Surrogate-model predictions for real and hypothetical materials (not simulated directly).

Within ML-r2SCAN+rVV10, FeAl2Cl8 (space group C2/c) is found to have an n-type DOS effective mass of 20.3 mₑ.